These calculated values have been blurred a little, so none is exact

Crystal  Symmetry  System  Theory  Remark  Result
sapphire (alumina)  -  F substitutional on O next to a Zn substitutional on Al (F_O–Zn_Al)  approximate hybrid DFT (HSE06)  -  pairing energy (energy cost of separating the pair) for F_O[+] + Zn_Al[0] → (F_O–Zn_Al)[+] 0.39 eV
trigonal lanthanum oxide  P-3m1, No. 164  Ge hopping between interstitial positions, hexagonal, q = 0  approximate DFT (r2SCAN)  The lowest form's or the saddle's largest moves, in the smaller cell and then in HSE06, add up to over 0.8 Å, so HSE06's value is less sure  migration barrier in the (0 0 1) plane 0.72 eV
ferroelectric orthorhombic hafnium oxide  -  Sr substitutional on Hf next to a Ti substitutional on Hf (Sr_Hf–Ti_Hf)  approximate hybrid DFT (HSE06)  the host may rearrange around Sr_Hf–Ti_Hf(+2); the host may rearrange around Sr_Hf–Ti_Hf(+1)  (2+/+) charge transition level above the VBM 0.62 eV
aluminum nitride  -  diffusion of Al-site La via Al vacancies, q = -3  approximate hybrid DFT (HSE06)  -  migration barrier in the (0 0 1) plane 2.84 eV
silicon  -  substitutional N atom next to a substitutional S atom (N_Si–S_Si)  approximate hybrid DFT (HSE06)  -  pairing energy (energy cost of separating the pair) for neutral pair from neutral constituents 2.46 eV
β-gallium oxide  -  Hf substitutional on Ga next to a S substitutional on O (Hf_Ga–S_O)  approximate hybrid DFT (HSE06)  -  pairing energy (energy cost of separating the pair) for Hf_Ga[+] + S_O[2+] → (Hf_Ga–S_O)[3+] -1.49 eV
cubic silicon carbide  F-43m, No. 216  Fe hopping between interstitial positions, 3C, q = +2  approximate DFT (r2SCAN)  At the highest saddle the closed shell isn't the lowest electronic state; If the spin changes on the way, to 4 unpaired electrons, the barrier in r2SCAN could be as low as 2.76 eV; If the spin changes on the way, to 4 unpaired electrons, the barrier in HSE06 could be as low as 2.55 eV; If the spin changes on the way, to 2 unpaired electrons, the barrier in r2SCAN in the smaller cell could be as low as 2.86 eV  ΔEm for 3D migration 3.37 eV
HfZrO4  Pc  Mg on Hf's site, an ordered alloy  approximate hybrid DFT (HSE06)  the host may rearrange around Mg_Hf(0)  (0/−) charge transition level above the VBM 0.07 eV
α-quartz SiO2  P3221  Sn on Si's site next to a vacancy of Si  approximate hybrid DFT (HSE06)  Sn_Si–v_Si(-2) can rearrange into a lower defect; Sn_Si–v_Si(-2) may not be converged; Sn_Si–v_Si can rearrange into a lower defect; the host may rearrange around v_Si(-2)  pairing energy (energy cost of separating the pair) for Sn_Si[0] + V_Si[2−] → (Sn_Si–V_Si)[2−] 2.08 eV
gallium nitride  -  C substitutional on Ga next to a Ca substitutional on Ga (C_Ga–Ca_Ga)  approximate hybrid DFT (HSE06)  -  pairing energy (energy cost of separating the pair) for C_Ga[+] + Ca_Ga[−] → (C_Ga–Ca_Ga)[0] 1.31 eV
monoclinic ZrO2  P21/c  Ge on Zr's site next to Sr on Zr's site  approximate hybrid DFT (HSE06)  the host may rearrange around Ge_Zr–Sr_Zr(+1); a lower state of Ge_Zr–Sr_Zr(+1) may be missing; the host may rearrange around Sr_Zr(0)  pairing energy (energy cost of separating the pair) for Ge_Zr[+] + Sr_Zr[0] → (Ge_Zr–Sr_Zr)[+] 1.14 eV
α-quartz GeO2  P3121  Y on Ge's site next to a vacancy of O  approximate hybrid DFT (HSE06)  a lower state of Y_Ge–v_O(+2) may be missing; Y_Ge can rearrange into a lower defect; the host may rearrange around Y_Ge(+2); a lower state of Y_Ge(+2) may be missing  pairing energy (energy cost of separating the pair) for Fermi level at the host's own trapped hole's level 0.37 eV
hexagonal boron nitride  -  Mg substitutional on B next to a N-site vacancy (Mg_B–V_N)  approximate hybrid DFT (HSE06)  at or just beyond a band edge in HSE06  (2+/+) charge transition level above the VBM 0 eV
tetragonal hafnium silicate  I41/amd, No. 141  Na hopping between interstitial positions, zircon-type, q = +1  approximate DFT (r2SCAN)  -  migration barrier Em in the [0 0 1] direction 0.25 eV